# Predictions of a model fitted to DFT for materials that may not exist (not simulated directly)

formula  functional  remark  separation work [J/m^2]
I4/mmm MoSi2(110) on Ibam SiS2(010)  ML-r²SCAN+rVV10  this method failed a lab check  0.52
P42/mnm IrO2(100) deposited on P63/m Ba4Ta2O9(0001), lattice match 2  ML-r²SCAN+rVV10  this method failed a lab check  0.54
Fm-3m Na2O(110) deposited on P-6m2 NbN(10-10)  ML-r²SCAN+rVV10  this method failed a lab check  1.28
Fm-3m LaH2(110) deposited on Fm-3m LiF(100)  ML-r²SCAN+rVV10  this method failed a lab check  0.44
P-3m1 MgBe2N2(10-11) deposited on P63/mmc InGaO3(11-20)  ML-r²SCAN+rVV10  this method failed a lab check  1.52
C2/m Hf2Te(001) on P63/mmc Ti2AlC(0001)  ML-r²SCAN+rVV10  this method failed a lab check  2.51
I-42m Zr3GeO8(001) deposited on P63mc InN(11-20)  ML-r²SCAN+rVV10  this method failed a lab check  1.62
P63/mmc Cd(0001) on P63/mmc Cr2AlC(0001)  ML-r²SCAN+rVV10  this method failed a lab check  2.95
Im-3m W(100) deposited on I4/mcm AgAuF4(100)  ML-r²SCAN+rVV10  this method failed a lab check  4.83
R-3c AlF3(11-20) deposited on P21/m ZrS3(001)  ML-r²SCAN+rVV10  this method failed a lab check  0.18
Fm-3m SrS(100) deposited on Fm-3m HfO2(111)  ML-r²SCAN+rVV10  this method failed a lab check  0.57
P63/mmc V2AlC(0001) deposited on Pm-3m BaSnO3(100)  ML-r²SCAN+rVV10  this method failed a lab check  3.60
I4/mmm In(110) on P-6m2 LiPd(10-11)  ML-r²SCAN+rVV10  this method failed a lab check  2.00
P2/c ScTaO4(010) deposited on Pna21 CdP2(100)  ML-r²SCAN+rVV10  this method failed a lab check  0.63
P63/mmc Ti2AlN(0001) deposited on I41md TaAs(001)  ML-r²SCAN+rVV10  this method failed a lab check  5.27
Pm-3m RbCaF3(100) deposited on P21/m Nb2Se3(10-1)  ML-r²SCAN+rVV10  this method failed a lab check  0.35
Pn-3m Cu2O(110) deposited on P63/mmc Ru(0001)  ML-r²SCAN+rVV10  this method failed a lab check  2.63
Fm-3m Al(100) on I41/a BaMoO4(101)  ML-r²SCAN+rVV10  this method failed a lab check  0.46
Pnma SnS(100) deposited on Pnnm FeP2(001)  ML-r²SCAN+rVV10  this method failed a lab check  1.13
P63/mmc Ru(10-10) deposited on P-4m2 Ga2AsP(112) [zincblende (110)]  ML-r²SCAN+rVV10  this method failed a lab check  3.20
I4/mcm TiSb2(110) deposited on R-3m Sb2Te3(0001)  ML-r²SCAN+rVV10  this method failed a lab check  0.57
Fm-3m Al(100) deposited on Pnma La2TiO5(001), lattice match 2  ML-r²SCAN+rVV10  this method failed a lab check  1.18
P42/mnm MnF2(100) deposited on Cmc21 BaMgF4(010)  ML-r²SCAN+rVV10  this method failed a lab check  0.62
Pnnm PtGe2(010) deposited on Fm-3m Al(100)  ML-r²SCAN+rVV10  this method failed a lab check  2.11
C2/c SrAl4O7(100) deposited on Fm-3m MgTe(100), lattice match 2  ML-r²SCAN+rVV10  this method failed a lab check  0.73
C2/m Lu2Si2O7(010) on P6222 NbSi2(0001)  ML-r²SCAN+rVV10  this method failed a lab check  1.68
P-3m1 Sb2Te(0001) deposited on Pnma LaYO3(100)  ML-r²SCAN+rVV10  this method failed a lab check  0.41
Pm-3m LaCd(100) deposited on Fm-3m SrO(100), lattice match 2  ML-r²SCAN+rVV10  this method failed a lab check  0.83
I4/mmm Y2BiO2(001) deposited on I-43d Bi4Si3O12(100)  ML-r²SCAN+rVV10  this method failed a lab check  2.36
F-43m InAs(110) deposited on P63/mmc Ru(0001), lattice match 2  ML-r²SCAN+rVV10  this method failed a lab check  2.50
Fm-3m K2O(110) deposited on P63/mmc SrAgP(10-14)  ML-r²SCAN+rVV10  this method failed a lab check  0.97
Fm-3m Pt(110) deposited on F-43m GaP(100), lattice match 2  ML-r²SCAN+rVV10  this method failed a lab check  3.75